ordered In<sub>0.5</sub>Al<sub>0.5</sub>P (P-4m2), (112) slab, from the bulk band edges; ML-hybrid DFT (HSE06); ionisation energy 5.86 eV
K<sub>2</sub>Ge<sub>2</sub>O<sub>5</sub> (P2<sub>1</sub>/c), (010) slab, from the bulk band edges; ML-hybrid DFT (HSE06); ionisation energy 6.20 eV
Sr₂EuTaO₆ (#148), (112̄0) facet, from the bulk band edges; ML-DFT (r2SCAN); ionisation energy 5.50 eV
ordered MgSe<sub>0.5</sub>S<sub>0.5</sub> (Pmc2<sub>1</sub>), (140) slab, from the bulk band edges; ML-r²SCAN+rVV10; ionisation energy 6.65 eV
Gd<sub>2</sub>GeSe<sub>5</sub> (C2/c), (10-1) slab, from the bulk band edges; ML-DFT (r2SCAN); ionisation energy 5.88 eV
Bi2Sb3PO8 (C2), (11-1) surface, from the bulk band edges; ML-DFT (r2SCAN); ionisation energy 5.57 eV
Ba<sub>2</sub>P<sub>7</sub>Br (P2<sub>1</sub>/m), (001) slab, from the bulk band edges; ML-hybrid DFT (HSE06); ionisation energy 4.91 eV
1:2 ordered perovskite Sr<sub>3</sub>NiTa<sub>2</sub>O<sub>9</sub>, (10-10) slab, from the bulk band edges; ML-r²SCAN+U; ionisation energy 5.62 eV